Properties predicted by machine learning (not calculations).

We ran ML-r2SCAN+rVV10 on KRb₂Pb₃I₉ in P2₁/m and found that its Debye temperature from the mean phonon frequency is 125 K. When Ag2MgSnS4 in I-4 is calculated with ML-r2SCAN+rVV10 and r2SCAN, the frequency of the highest polar LO mode is 385 cm-1.